Estimates, from a fitted model

# ML-estimated zero-frequency dielectric constant; ML-estimated volume per atom [Å³]; ML-estimated bulk modulus [GPa]; ML-estimated Debye temperature [kelvin]; ML-estimated melting point T_m [kelvin]
La0.64Y1.36O3: 16.3, 15.66, 137, 433, 2501
Nd2Ti4Ni6O17: 19.4, 10.65, 179, 558, 1955
AgH2P3O9: 6.1, 12.31, 32.7, 320, 671
PbTi0.7Sn0.3O3: 408, 13.12, 88, 304, 1372
Al0.95Ga0.05Sb: 12.1, 28.9, 57, 294, 1214
CoLa2MnS6 (#14): 21.4, 20.4, 69, 289, 1418
Na3O2SbSe2: 9.7, 21.5, 26.4, 225, 863
Pbcn ErTiNbO6: 24.9, 11.87, 151, 483, 1979
H4IrO4: 7.7, 8.78, 39.6, 330, 581
Bi4Ga6Te15: 36.9, 31.5, 29.1, 168, 892
NbO6Pb2Pr: 98, 15.12, 93, 295, 1657
ordered Sr1.5Ca2.5Mo3RuO15: 11.0, 13.55, 82, 376, 1602
Bi3Dy2GeNbO12: 39.3, 13.93, 101, 330, 1497
HK3O8Te2: 8.4, 15.13, 43.2, 300, 1043
AlGe2LiS6: 8.3, 21.7, 32.3, 302, 1037
KO5V2: 9.3, 14.73, 38.4, 348, 1165
Ca2MgCl2O2: 9.8, 16.48, 69, 441, 1513
CaSn(GeO3)3: 9.2, 13.37, 117, 437, 1701
Fe2GdNbS6: 22.6, 18.69, 72, 306, 1469
HfO8Si2Sr2: 11.1, 13.70, 105, 461, 2097
HoTiNbO6: 25.6, 11.91, 158, 481, 2006
PbTi0.4Hf0.6O3: 277, 13.58, 103, 295, 1557
GdMn0.94Pt0.06O3 (#185): 17.4, 12.55, 170, 432, 2103
O7SZn4: 9.3, 12.09, 95, 380, 1398